# Values estimated by a neural network

When the Al-W-Co compound Al4WCo3 (space group P4/mmm, No. 123) is calculated with ML-r2SCAN, the shear modulus G is 114 GPa.
When Al0.875Ga0.125As0.875P0.125/Al0.1875Ga0.8125As0.6875Sb0.3125 on GaAs(001) is calculated with ML-HSE06 with spin–orbit coupling (remark: this method failed a lab check), the conduction band offset E_c(second layer) − E_c(first layer) is 0.1 eV.
We ran ML-HSE06 on the (100) facet of Sr-Sn compound Sr2Sn (space group Pnma, No. 62) (from the bulk band edges) and found that its ionization energy is 2.3 eV.
We ran ML-r2SCAN on a learned potential's paths on Mn vacancy hopping in Mn (space group Im-3m, No. 229) (path: the easiest) and found that its barrier height for migration is 0.6 eV.
When Cs5Tl3HBr9Cl2 (space group P-42m, No. 111) is calculated with ML-r2SCAN+rVV10, the hole effective mass m_h* is 0.8 m_0.
When La3Y2Zn9Ge3Pd3 (space group P4/mmm, No. 123) is calculated with ML-r2SCAN, the bulk modulus B is 85 GPa.
When the (10-1) facet of nickel ruthenium silicide (NiRuSi2) (space group P21, No. 4) is calculated with ML-r2SCAN, the work function Φ is 4.9 eV.
We ran ML-r2SCAN+rVV10 on C18H32SnBr2O8P2(111) surface (space group P-1, No. 2) (from the bulk band edges) and found that its ionization energy is 5.9 eV.
When Cu(001)/TiSi2(111) (C49 type) is calculated with ML-r2SCAN+rVV10 (remark: this method failed a lab check), the ideal work of separation (W_sep) is 2.8 J m-2.
We ran ML-r2SCAN on rubidium lithium cadmium oxide (RbLiCdO2) (space group C2/m, No. 12) and found that its ion-clamped dielectric constant is 3.6.
When Mn3OPt (space group R3c) is calculated with ML-r2SCAN, the formation energy per atom is -1.0 eV/atom.
We ran ML-r2SCAN on a neutral O monovacancy (V_O) in copper ruthenium oxide (CuRuO3) (space group Pmmm, No. 47) (O-rich) and found that its defect formation energy is 3.2 eV.
We ran ML-r2SCAN with HSE06 band edges on Sb on Te's site in Be5Te3Se2 (space group I-4m2) (remark: further charges may be stable) and found that its (0/-) defect level above the top of the valence band is 0.8 eV.
We ran ML-r2SCAN on amorphous BCSeH (atomic ratio B:C:Se:H = 9:36:16:39, ρ = 2.359 g/cm³) (remark: a learned potential made the glass) and found that its static relative permittivity is 8.
When Pb12Ti11TcO35F (space group Fmm2, No. 42) is calculated with ML-r2SCAN, the formation energy per atom is -2.5 eV/atom.
When TaPd3 on top of diamond(110) is calculated with ML-r2SCAN with HSE06 band edges (remark: this method failed a lab check), the n-type Schottky barrier is 4.3 eV.